Estimates for ideal, clean interfaces

We ran estimated r2SCAN+rVV10 on SrPd₂(100) on CuAl(001) and found that its interfacial work of separation is 3.08 J/m2. When Mo₂N(001) on Nb₂C(100) is calculated with estimated r2SCAN+rVV10, the interfacial work of separation is 3.92 J/m2.